Machine-learning estimates, not calculations

surrogate r2SCAN+rVV10 run on Ti2InN(0001) [P6_3/mmc]/C(0001) [P6_3/mmc] finished: ideal work of separation = 1.85 J m-2
surrogate r2SCAN+rVV10 run on P-62m Pd2Si(10-10) on P-3m1 SiTe2(01-11) finished: ideal work of separation = 1.72 J m-2
surrogate r2SCAN+rVV10 run on ZrGe2(001) [Cmcm]/FeAs2(010) [Pnnm] (remark: this method failed a lab check: work of separation) finished: ideal work of separation = 1.63 J m-2
surrogate r2SCAN+rVV10 run on TaN(11-20) [P-6m2]/Cs(111) [Im-3m] finished: ideal work of separation = 0.82 J m-2
surrogate r2SCAN+rVV10 run on LaRu2(100) [Fd-3m]/NaAlF4(010) [Cmcm] (remark: this method failed a lab check: work of separation) finished: ideal work of separation = 0.67 J m-2
surrogate r2SCAN+rVV10 run on Ir2P(111) [Fm-3m]/Bi2O2Te(112) [I4/mmm] (remark: this method failed a lab check: work of separation) finished: ideal work of separation = 1.46 J m-2
surrogate r2SCAN+rVV10 run on ZrRh3(110) [Pm-3m]/Sc2C(0001) [P-3m1] finished: ideal work of separation = 3.93 J m-2
surrogate r2SCAN+rVV10 run on Cr5B3(001) [I4/mcm]/Zr5Al3C(10-10) [P6_3/mcm] finished: ideal work of separation = 4.65 J m-2
surrogate r2SCAN+rVV10 run on WB2(0001) [P6_3/mmc]/SrMg2As2(10-11) [P-3m1] (remark: this method failed a lab check: work of separation) finished: ideal work of separation = 1.76 J m-2
surrogate r2SCAN+rVV10 run on La2O3(0001) [P-3m1]/RbLuSe2(11-20) [R-3m] finished: ideal work of separation = 0.97 J m-2
surrogate r2SCAN+rVV10 run on LaOS(201) [Cmce]/SrS(100) [Fm-3m] finished: ideal work of separation = 0.69 J m-2
surrogate r2SCAN+rVV10 run on Ti5Si4(001) [P4_12_12]/HfTe2(0001) [P-3m1] finished: ideal work of separation = 1.22 J m-2
surrogate r2SCAN+rVV10 run on ZrGe2(010) [Cmcm]/VRh3(111) [Pm-3m] finished: ideal work of separation = 3.89 J m-2
surrogate r2SCAN+rVV10 run on ZrRu(110) [Pm-3m]/Ti(10-10) [P6_3/mmc] finished: ideal work of separation = 4.18 J m-2
surrogate r2SCAN+rVV10 run on TaTe2(20-1) [C2/m]/K2Te(111) [Fm-3m] (remark: this method failed a lab check: work of separation) finished: ideal work of separation = 0.32 J m-2
surrogate r2SCAN+rVV10 run on Cmcm V2B3(010) on Pna21 BeSiN2(010) (remark: this method failed a lab check: work of separation) finished: ideal work of separation = 2.76 J m-2